Surrogate-model predictions for known or invented materials.

| formula | symmetry | method | permittivity at 633 nm (ε2) |
|---|---|---|---|
| Zr2GaNi13Au2 | P1, triclinic | ML-r2SCAN meta-GGA | 25.0 |
| CaIrGe | P4/nmm, tetragonal | ML-r2SCAN meta-GGA | 16.8 |